Surrogate-model predictions

ML-r²SCAN+rVV10 run on Fd-3m C(111) on F-43m BAs(111)B finished: work of separation = 3.44 J/m²
ML-r²SCAN+rVV10 run on Pa-3 CuS2(100) on Fm-3m CaS(100) (remark: this method failed a lab check: work of separation) finished: work of separation = 0.6 J/m²
ML-r²SCAN+rVV10 run on hexagonal Ho (0001) on a hexagonal MoS₂ (0001) substrate (remark: this method failed a lab check: work of separation) finished: work of separation = 1.82 J/m²
ML-r²SCAN+rVV10 run on wurtzite-structured GaN (101̄0) covered by Rh (111) (remark: this method failed its lab check) finished: work of separation = 2.52 J/m²
ML-r²SCAN+rVV10 run on Fm-3m TiC(100) on I4/mmm ZrAl3(001) finished: work of separation = 2.22 J/m²
ML-r²SCAN+rVV10 run on cubic TiC (100) on a tetragonal WSi₂ (101) substrate finished: work of separation = 2.76 J/m²
ML-r²SCAN+rVV10 run on body-centered cubic W (110) on an orthorhombic Si₂CN₄ (100) substrate (remark: this method failed a lab check: work of separation) finished: work of separation = 2.26 J/m²
ML-r²SCAN+rVV10 run on tetragonal TiAlN₂ (001) [rock salt (100)] on a chalcopyrite MgGeP₂ (001) substrate (remark: this method failed a lab check: work of separation) finished: work of separation = 1.77 J/m²